Estimated by a model fitted to DFT

ML-estimated HSE06 run on InGaZnO4 [P2/m], Nb on Zn's site next to a vacancy of Ga, an ordered alloy finished: binding energy of the +2 complex = 1.99 eV
surrogate HSE06 run on diamond cubic Si [Fd-3m], fluorine in place of one silicon atom paired with interstitial chlorine finished: fixed-charge binding energy (q = +2) = 1.72 eV